Output of a DFT surrogate for real and hypothetical materials (not simulated directly).

formula	space group	functional	result
GdAlTeO6	P321, trigonal	ML-BEEF-vdW	estimated band gap 3.4 eV
AgTbI2	Ibam, orthorhombic	ML-HSEsol	formation energy -1.0 eV per atom